Machine-learned estimates follow: all values approximate what the named method would give, and none is a calculation or measurement. Some random noise has been added.

Evaluating the relaxed adhesion energy (work per area to split the interface, minimized over which surface keeps the impurity) for Bi(0001) on WO3(-101) (monoclinic tungsten trioxide type) with B impurities at 9.7e14 cm⁻² where the two meet (remark: not checked against measurements) with ML-predicted r2SCAN meta-GGA gives 0.06 J m-2.
Note on the interface between Mg(0001) and Ti-terminated Ti2GaC(0001) (211 MAX type) containing 1.2e15 atoms/cm² of F (remark: not checked against measurements): relaxed interfacial work of separation with ML-predicted r2SCAN meta-GGA is 0.13 J m-2.
With ML-predicted r²SCAN+rVV10, the relaxed film-substrate work of separation for B-terminated NbB2(0001) (aluminium diboride type) covered first with an amount of O equivalent to 0.44 ML and then with Os(0001) (remark: this method has passed no lab check, and failed one on pairs that react) is 1.5 J m-2.
The ML-predicted r2SCAN meta-GGA functional places the relaxed separation energy per unit area for the Au(111)-on-TiN(001) (rock salt type) interface carrying 5.6 atoms/nm² of Cl (remark: not checked against measurements) at 0.2 J m-2.
The ML-predicted r²SCAN+rVV10 functional places the interfacial work of separation for the Ru(0001)-on-IrSi(011) (MnP type) interface carrying Cl at 0.17 monolayer coverage (remark: this method has passed no lab check, and failed one on pairs that react) at 1.9 J m-2.
What does ML-predicted r2SCAN meta-GGA give for the relaxed separation work of Ru(0001) deposited over 2.6 atoms/nm² of B on B-terminated ZrB2(0001) (aluminium diboride type) (remark: not checked against measurements)? 3.6 J m-2.
If you need the work of separation after relaxation for the Rh(111)/TiSi(110) (FeB type) stack with 3.6e14 atoms/cm² of C between the layers (remark: this method has passed no lab check, and failed one on pairs that react), ML-predicted r²SCAN+rVV10 gives 4.15 J m-2.
The ML-predicted r²SCAN+rVV10 data give the relaxed work of separation for Fe(110) on NaCl(110) (rock salt type) with 9.1e14 atoms/cm² of Si trapped beneath the film (remark: this method failed a lab check: a work of adhesion's change between two substrates) as 0.4 J m-2.
The work of separation after relaxation for the Pt(111)/SrF2(110) (fluorite type) interface after the addition of 4.3e14 atoms/cm² of Cl (remark: this method failed a lab check: a work of adhesion's change between two substrates), according to ML-predicted r²SCAN+rVV10, is 0.5 J m-2.
With the ML-predicted r2SCAN meta-GGA functional, the relaxed interfacial work of separation for RuAl(110) in contact with NiGe(011) (MnP type) across an interface containing F at 2.1 atoms per nm² (remark: not checked against measurements) works out to 2.2 J m-2.
According to ML-predicted r2SCAN meta-GGA, the film-substrate work of separation (including relaxation, with the impurity remaining on the surface where it is more stable) for an interface holding an amount of Ti equivalent to 0.20 ML between Sc(0001) and Ta-terminated Ta2B(001) (CuAl2 type) (remark: not checked against measurements) equals 3.6 J m-2.
System: the Rh(001)/SnO2(110) (rutile type) interface after the addition of B at a dose of 4.7e14 cm^-2 (remark: this method failed a lab check: a work of adhesion's change between two substrates); functional: ML-predicted r²SCAN+rVV10; work of separation: 2.1 J m-2.
In ML-predicted r2SCAN meta-GGA, the relaxed work of adhesion associated with Cu(111) deposited over B at 0.72 monolayer coverage on La2SiO5(100) (X1 oxyorthosilicate type) (remark: not checked against measurements) is 0.8 J m-2.
In ML-predicted r2SCAN meta-GGA, the relaxed interfacial work of separation associated with the Ag(001)/SrO(001) (rock salt type) interface with Mn at an areal density of 9.1 nm^-2 (remark: not checked against measurements) is 1.6 J m-2.
Using ML-predicted r²SCAN+rVV10, we find that the work of separation after relaxation for the Cu3Au(111)/CaF2(111) (fluorite type) stack with 4.5e14 Ti atoms per square centimetre between the layers (remark: this method failed a lab check: a work of adhesion's change between two substrates) is 1.0 J m-2.
For Cu(111) bonded to Al-terminated Nb2AlC(0001) (211 MAX type) with N impurities at 6.7e14 cm⁻² in between (remark: not checked against measurements), ML-predicted r2SCAN meta-GGA gives the work of separation (relaxed separated slabs minus the joined interface, per unit area, with the impurity on its preferred side) as 0.92 J m-2.
Result for the Pd(111)/ZrO2(210) (polar orthorhombic hafnia structure) junction incorporating an amount of Ti equivalent to 0.19 ML (remark: this method failed a lab check: a work of adhesion's change between two substrates), ML-predicted r²SCAN+rVV10 level, work of separation: 2.0 J m-2.
Density functional theory with ML-predicted r²SCAN+rVV10 puts the relaxed separation work for an overlayer of Cu3Au(111) on ZrO2(101) (tetragonal zirconia structure) with 13.2 H atoms per square nanometre at the buried interface (remark: this method failed a lab check: a work of adhesion's change between two substrates) at 0.9 J m-2.
